Values estimated by a neural network (not simulated directly)

1. PbCl2F4 (Fddd, orthorhombic): ML-PBE0 (remark: without LO-TO splitting) maximum zone-center phonon frequency (no LO-TO splitting) 557 1/cm